Estimates for ideal, clean interfaces

## film of LiO(11$\bar{2}$0) on CsBr(110)
ML-predicted r2SCAN+rVV10 results
work per unit area to separate the interface into two free surfaces: 0.71 J/m2

## Al(001) on YTaO4(010) (M′-fergusonite structure)
ML-predicted r2SCAN+rVV10 results
remark: this method failed a lab check: a work of adhesion's change between two substrates
reversible work per unit area to separate the interface into two free surfaces: 0.67 J/m2

## film of Cd(0001) on AlAs(110)
ML-predicted r2SCAN+rVV10 results
remark: this method failed a lab check: work of separation
work per unit area to separate the interface into two free surfaces: 0.61 J/m2

## film of Ti$_2$AlC(0001) on CoGe(001)
ML-predicted r2SCAN+rVV10 results
work per unit area to separate the interface into two free surfaces: 4.5 J/m2

## film of β-Co(100) on MgSiN$_2$(100)
ML-predicted r2SCAN+rVV10 results
remark: this method failed a lab check: work of separation
work per unit area to separate the interface into two free surfaces: 2.33 J/m2

## Fd-3m LaPt2(110) on Fd-3m LuIr2(100)
ML-predicted r2SCAN+rVV10 results
work per unit area to separate the interface into two free surfaces: 3.29 J/m2

## film of Te$_2$SO$_7$(010) on BaGeO$_3$(001)
ML-predicted r2SCAN+rVV10 results
work per unit area to separate the interface into two free surfaces: 0.17 J/m2

## Pd(001) on V-ended aluminium diboride-structured VB$_2$(0001)
ML-predicted r2SCAN+rVV10 results
remark: this method has passed no lab check, and failed one on pairs that react
reversible work per unit area to separate the interface into two free surfaces: 5.62 J/m2